| Crystal | Symmetry | Method | J_s [T] |
|---|---|---|---|
| MnAgGaP₂ | Pmc2₁ | ML-r2SCAN+rVV10 | 0.002 |